Surrogate-model predictions

pyrite-type palladium diarsenide (111) on top of cubic magnesium stannide (111) | estimated r2SCAN+rVV10 (remark: this method failed a lab check: work of separation) | ideal work of separation: 1.6 J/m^2